Machine-learning estimates, not calculations

We ran ML-predicted HSE on C on B's site next to Si on B's site in BN [F-43m] and found that its binding energy (positive if they attract) (C_B(-1) + Si_B(-1) → C_B–Si_B(-2)) is 1.31 eV.

We ran surrogate HSE on Zn on Sc's site next to interstitial Ni in cubic Sc2O3 [Ia-3] and found that its binding energy (positive if they attract) (Zn_Sc(-1) + Ni_i(+2) → Zn_Sc–Ni_i(+1)) is 1.34 eV.

When Sb on Si's site next to interstitial Cu in diamond cubic Si [Fd-3m] is calculated with surrogate HSE, the binding energy (positive if they attract) (Sb_Si(+1) + Cu_i(+1) → Sb_Si–Cu_i(+2)) is -0.4 eV.

When a Fe–Al defect pair (Fe_{i}–Al_{Si}) in quartz (SiO2) [P3221] is calculated with estimated HSE, the binding energy (positive if they attract) (between neutral defects) is 4.44 eV.

When interstitial Li next to interstitial N in wurtzite AlN [P63mc] is calculated with ML-predicted HSE, the binding energy (positive if they attract) (Fermi level at the conduction band's bottom) is 2.48 eV.

We ran ML-estimated HSE on a Ni–C defect pair (Ni_{i}–C_{Al}) in alpha-Al2O3 [R-3c] and found that its binding energy (positive if they attract) (C_Al(-1) + Ni_i(0) → C_Al–Ni_i(-1)) is 2.91 eV.

When an O–Y defect pair (O_{i}–Y_{Ga}) in monoclinic Ga2O3 is calculated with surrogate HSE, the binding energy (positive if they attract) (Fermi level at mid-gap) is 0.42 eV.

We ran ML-estimated HSE on Y on Ga's site next to interstitial Be in wurtzite GaN [P63mc] and found that its binding energy (positive if they attract) (Y_Ga(0) + Be_i(+2) → Y_Ga–Be_i(+2)) is 0.37 eV.